Surrogate-model predictions

crystal	method	W_sep [J m⁻²]
cubic Ba₃SnO(100) on top of cubic HoRh(100)	estimated r2SCAN+rVV10	2.19